Machine-learning estimates, not calculations

Task: estimate the surrogate HSE result for W on Hf's site next to a vacancy of Hf in HfO2 (space group Pca21).
Answer: binding energy (positive if they attract) (Fermi level at mid-gap) 2.01 eV

Task: estimate the ML-predicted HSE result for the lanthanum-iodine pair (La$_{\mathrm{Ti}}$–I$_{\mathrm{O}}$) in anatase titania (space group I4$_{1}$/amd).
Answer: binding energy (positive if they attract) (between neutral defects) 2.86 eV

Task: estimate the estimated HSE result for Pd on Si's site next to Se on Si's site in diamond cubic Si (space group Fd-3m).
Answer: binding energy (positive if they attract) (Pd_Si(0) + Se_Si(+1) → Pd_Si–Se_Si(+1)) 1.34 eV

Task: estimate the estimated HSE result for the gallium-barium pair (Ga$_{\mathrm{Ge}}$–Ba$_{\mathrm{Ge}}$) in argutite (germanium oxide).
Answer: binding energy (positive if they attract) (Ba_Ge(+2) + Ga_Ge(-1) → Ba_Ge–Ga_Ge(+1)) 1.12 eV

Task: estimate the ML-predicted HSE result for the chlorine-copper pair (Cl$_{\mathrm{i}}$–Cu$_{\mathrm{La}}$) in rhombohedral perovskite lanthanum aluminum oxide.
Answer: binding energy (positive if they attract) (Cu_La(-2) + Cl_i(+1) → Cu_La–Cl_i(-1)) 1.76 eV

Q: What does estimated HSE give for Be on In's site next to Na on Zn's site in InGaZnO4 (space group P2/m) (an ordered alloy)?
A: The binding energy (positive if they attract) (Be_In(0) + Na_Zn(0) → Be_In–Na_Zn(0)) is 1.01 eV.

Q: What does surrogate HSE give for F on Se's site next to P on W's site in 2H-WSe2 (space group P63/mmc)?
A: The binding energy (positive if they attract) (Fermi level at the conduction band's bottom) is 0.44 eV.

Task: estimate the ML-estimated HSE result for Te on Se's site next to interstitial Co in zinc-blende ZnSe (space group F-43m).
Answer: binding energy (positive if they attract) (Te_Se(0) + Co_i(+2) → Te_Se–Co_i(+2)) 0.14 eV